However they are worded, all statements below give machine-learned estimates of the named method's results, not calculations or measurements. Some random noise has been added.

For interstitial Ta with the Ca-on-Si substitution as its nearest neighbour in SiGe, we find the estimated HSE06 neutral binding energy (referenced to the two isolated neutral defects, positive if pairing is favoured) to be 2.3 eV.
System: a cluster of one Be and three Ga substituted next to a vacancy in Si (Fd-3m); functional: estimated HSE06; total binding energy (fully separated minus clustered, neutral charge states throughout): 5.1 eV.
Our estimated HSE06 estimate of the association energy (energy released on pairing, with all species neutral) for an extra Pt atom between lattice sites immediately neighbouring a substitutional Mg atom in Ge (Fd-3m) is 1.8 eV.
Applied to the complex formed when an extra Ni atom between lattice sites joins the vacancy-centred Be4V cluster in Ge, estimated HSE06 gives the trapping energy (energy released when the neutral cluster binds one more neutral interstitial) as 1.5 eV.
For the defect in Si (Fd-3m) made by adding one Hf atom in an interstitial position to the In2V cluster (remark: all defects neutral), we find the estimated HSE06 interstitial-to-cluster binding energy to be 2.2 eV.
Using estimated HSE06, we find that the defect binding energy (pair and separate parts all uncharged, positive means bound) for La at a site normally held by Ge as a nearest neighbour of vanadium at an interstitial site in SiGe (F-43m) is 1.8 eV.
Result for Sr substituting for Ge immediately neighbouring one Au atom in an interstitial position in SiGe (F-43m) (remark: all defects neutral), estimated HSE06 level, defect-defect binding energy: about 2.9 eV.
The predicted interstitial binding energy (relative to the existing neutral cluster and a distant neutral interstitial, positive if bound) for the complex formed when interstitial B joins a vacancy decorated with four As on adjacent substitutional sites in Si, using estimated HSE06, is about 3.6 eV.
The neutral-pair binding energy (positive when the pair is more stable than its separate neutral parts) for a complex of F occupying one Ge site and substitutional Nb on the Ge site at nearest-neighbour separation in Ge, according to estimated HSE06, is 2.0 eV.
Applied to vanadium at a site normally held by Si immediately neighbouring one Cu atom in place of a host Si atom in SiGe, ordered as zinc blende (the real alloy is random), estimated HSE06 gives the association energy (energy released on pairing, with all species neutral) as about 1.1 eV.
Note that the estimated HSE06 neutral complex binding energy for Nb occupying one Ge site paired with a single Ni atom replacing Ge at nearest-neighbour distance in SiGe, ordered as zinc blende (the real alloy is random) is 1.4 eV.
System: one Al atom in an interstitial position adjacent to Hf at a site normally held by Ge in germanium; functional: estimated HSE06; neutral binding energy (referenced to the two isolated neutral defects, positive if pairing is favoured): 2.8 eV.
